A fitted model's guesses for possibly hypothetical materials (not first-principles results):

When a (21-32)-oriented surface of La<sub>4</sub>ZnIn<sub>18</sub>Pt<sub>13</sub> in P6/mmm, no. 191 is calculated with ML-r2SCAN, the surface energy per unit area is 1.0 J m-2.
When RbF in Cmcm, no. 63 is calculated with ML-GW (G0W0@HSE06), the estimated band gap is 10.6 eV.
When rhombohedral GeSb<sub>2</sub>Te<sub>4</sub> (0001) covered by tetragonal WSi<sub>2</sub> (001), fit 2 is calculated with ML-r²SCAN+rVV10 with HSE06 band edges (remark: this method failed a lab check), the n-SBH is 0.0 eV.
When the VGe<sub>2</sub>/SiGe (100) interface is calculated with ML-r2SCAN, the specific interfacial energy is 1.2 J m-2.
We ran ML-HSE06 on a (011)-oriented surface of Zn<sub>2</sub>Sb<sub>2</sub>O<sub>7</sub> in P-1, no. 2 (from the bulk band edges) and found that its ionization potential is 8.6 eV.
When Ba<sub>2</sub>AuSi<sub>3</sub> in Fddd, no. 70 is calculated with ML-r2SCAN, the modulus of elasticity in shear is 42 GPa.
We ran ML-r²SCAN+rVV10 on TiP<sub>2</sub>Se<sub>6</sub> in C2, no. 5 and found that its m<sub>h</sub> is 1.2 m₀.
When the (331) surface of Ti2RhGa in Fm-3m is calculated with ML-r2SCAN, the WF is 4.1 eV.